# Properties predicted by machine learning for materials that may not exist (not simulated directly)

Mn3PdO8 [Ccce] was studied in ML-r2SCAN+U, where its bulk modulus B0 equals 136 GPa.